Compound	Space group	System	Functional	Remark	Transition level above valence band (0/-1) [eV]
MgZn2SeS2	Cmc21	Ir-for-Mg substitution	ML-r2SCAN+rVV10 with HSE06 band edges	further charges may be stable	2.35
Mg4CdS5	I-4m2	Tm-for-Mg substitution	ML-DD-RSH-CAM	further charges may be stable; 4f levels left out	4.53
discandium trisulfide (Sc2S3)	Fddd	Te-for-S substitution	ML-DD-RSH-CAM	further charges may be stable	2.65
Ca2BiVO6	Cmc21	Sn-for-Bi substitution	ML-DD-RSH-CAM	further charges may be stable	3.06